* Ti6Ni2Pd21Pt5 (space group P4/mbm): ML-r2SCAN minimum unscreened plasma frequency 1.96 eV
* monoclinic Cu4AuIn (space group No. 11): ML-r2SCAN minimum unscreened plasma frequency 7.01 eV
* tetragonal TiRh6Ga (space group No. 123): ML-r2SCAN minimum unscreened plasma frequency 4.32 eV
* MnCdZn2 (space group I4/mmm): ML-r2SCAN minimum unscreened plasma frequency 4.56 eV
* Y6PtIn2 (space group Pmm2): ML-r2SCAN minimum unscreened plasma frequency 1.13 eV
* tetragonal LiZnAgO (space group No. 141): ML-r2SCAN minimum unscreened plasma frequency 1.50 eV
* monoclinic Ta3Fe2Co12Ru4 (space group No. 6): ML-r2SCAN minimum unscreened plasma frequency 2.11 eV
* hexagonal Ta2PdSi3 (space group No. 194): ML-r2SCAN minimum unscreened plasma frequency 2.89 eV
* NbFe2Pd (space group P4/mmm): ML-r2SCAN minimum unscreened plasma frequency 4.13 eV
* tetragonal Mn2Ag9Bi (space group No. 123): ML-r2SCAN minimum unscreened plasma frequency 4.60 eV
* orthorhombic Nb5Ga13 (space group No. 65): ML-r2SCAN minimum unscreened plasma frequency 2.16 eV
* trigonal Zr2Ir3In (space group No. 162): ML-r2SCAN minimum unscreened plasma frequency 2.93 eV
* hexagonal CuMg2 (space group No. 194): ML-r2SCAN minimum unscreened plasma frequency 5.44 eV
* monoclinic Mg3La2Sn4 (space group No. 12): ML-r2SCAN minimum unscreened plasma frequency 1.88 eV
* orthorhombic Co5AlSi2 (space group No. 71): ML-r2SCAN minimum unscreened plasma frequency 3.48 eV
* rhombohedral Ag2SeF (space group No. 166): ML-r2SCAN minimum unscreened plasma frequency 1.88 eV